| formula | symmetry | functional | size of hydrostatic d [pC/N] |
|---|---|---|---|
| O12P3TaTi | R3c | ML-r2SCAN | 0.66 |
| CeInS2 | R3m | ML-r2SCAN | 16.37 |
| Zr3Pd4Sb2As2 | I-42m | ML-r2SCAN | 0.01 |
| Sr2CuSi2O7 | P-421m | ML-r²SCAN and HSE06 | 0.00 |
| AsBrS4Zn3 | P63mc | ML-r2SCAN | 4.68 |
| AsB2Sb | P-4m2 | ML-r²SCAN+rVV10 and r²SCAN | 0.00 |
| AlO6TaTi | P42nm | ML-r2SCAN | 1.50 |
| BiNb3O24V6 | R3 | ML-r2SCAN | 4.58 |